According to ML-r2SCAN meta-GGA, Mn2MgSn (P4/mmm) has a bulk modulus of 65 GPa.
At the ML-r2SCAN+rVV10 level, KRbBeCl4 (C2/c) shows a mean electron mass of 0.43 m_e.
According to an ML model of a learned potential, amorphous Ge27Se73 has a density of 3.88 g/cm³.
At the ML-r2SCAN meta-GGA level, a neutral missing O atom (v_{O}) in monoclinic Ba4InIr3O12 (C2/m) (O-rich) shows a defect formation energy of 2.85 eV.
At the ML-r2SCAN with hybrid band edges level, the 4H-SiC–a-Sn0.9Hf0.1O1.22N0.52 interface (remark: a learned potential made the glass; this method failed a lab check) shows an electron barrier of -1.44 eV.
At the ML-r2SCAN with HSE06 band edges level, In-site Sn (Sn_{In}) in monoclinic Sr2InTaO6 (C2/m) (at the defect's most favorable μ limit) (remark: further charges may be stable) shows a formation energy with Fermi level in mid gap of -0.63 eV.
According to ML-r2SCAN+rVV10, orthorhombic Cs26Rb13Ag6P15 (Cmcm) has a hole mass of 4.0 m_e.
At the ML-r2SCAN meta-GGA level, the Al–W antisite pair in tetragonal W3Al2C (P42/mnm) (charge: 0) shows an energy to exchange two nearby atoms of 1.30 eV.